Compound, Space group, Method, Strongest infrared line's intensity [km/mol]
Cs2CdO2, "Pbcn, #60", ML-DFT (r2SCAN), 553
Ca3CdS4, "P-43m, #215", ML-r2SCAN+rVV10 and r2SCAN, 1635
Sc2MnTiO6, "P2_1/c, #14", ML-r2SCAN+U and HSE06, 1550
Cs4AtBr3, "Cmmm, #65", ML-r2SCAN+rVV10 and r2SCAN, 119
LiMgZnAlS4, "Pba2, #32", ML-r2SCAN+rVV10 and r2SCAN, 474
Cs2SrICl3, "I4/mmm, #139", ML-r2SCAN+rVV10 and r2SCAN, 280
La2CrVS6, P21/c, ML-DFT (r2SCAN), 899
BVO4, "Cmcm, #63", ML-r2SCAN+U and HSE06, 2815
CsYCdSe3, "Cmcm, #63", ML-r2SCAN+rVV10 and r2SCAN, 387
La2PdPt2O8, "P3_121, #152", ML-r2SCAN and PBEsol+U, 2377
Cs2UCd3SnS7, "Fmmm, #69", ML-r2SCAN+rVV10 and PBEsol+U, 821
Zn2As2S7, "C2, #5", ML-DFT (r2SCAN), 521